## a-Hf₀.₄₉Se₀.₄₆Ge₀.₀₅
ML-r2SCAN+rVV10 results
remark: a learned potential made the glass
ρ: 10.04 g/cc

## tetragonal Tl₂Si₂O₇ [P4₁2₁2]
ML-r²SCAN results
remark: without LO-TO splitting
top zone-centre optical mode: 1016 cm-1

## LiSbTeO6 [R3]
ML-r²SCAN results
remark: without LO-TO splitting
top zone-centre optical mode: 797 cm-1

## orthorhombic TiTaSc₃C₄ [Imm2]
ML-r²SCAN results
B_0: 166 GPa

## ZrC on SiGe (110)
ML-r²SCAN results
interface energy E_int: 0.80 J/m²

## triclinic C₈H₁₀Br₂Cl₄N₆O₂Pd [P1̄]
ML-HSE results
predicted electronic band gap: 3.15 eV

## Mg2Tl6Pb3O9 [P312]
ML-r²SCAN results
effective hole mass: 0.99 m0

## In₀.₇₅Al₀.₂₅As₀.₃₁₂₅P₀.₁₂₅Sb₀.₅₆₂₅/Hg₀.₃₁₂₅Mg₀.₆₈₇₅S₀.₀₆₂₅Se₀.₁₂₅Te₀.₈₁₂₅ heterojunction, strained to Zn₀.₃₁₂₅Mg₀.₆₈₇₅Te (001)
ML-HSE06 + spin-orbit coupling results
remark: this method failed a lab check
CBM of Hg₀.₃₁₂₅Mg₀.₆₈₇₅S₀.₀₆₂₅Se₀.₁₂₅Te₀.₈₁₂₅ relative to In₀.₇₅Al₀.₂₅As₀.₃₁₂₅P₀.₁₂₅Sb₀.₅₆₂₅: 0.37 eV

## NiTi2V2N3 [P63/mmc], neutral N vacancy, N-rich
ML-r²SCAN results
defect formation enthalpy ΔH_f: 2.63 eV

## trigonal Mg₅CaP₄ [P3̄m1]
ML-r2SCAN and r2SCAN+rVV10 results
ε_s: 16.8

## K0.5Na0.5SbO3/BiGaO3 on NdGaO3(001)
an ML model of a dielectric-dependent hybrid + spin-orbit coupling results
remark: this method failed a lab check
CBM of BiGaO₃ relative to K₀.₅Na₀.₅SbO₃: 2.33 eV

## tetragonal Zn₄MgTe₅ [I4̄]
ML-HSEsol results
high-frequency dielectric constant: 6.85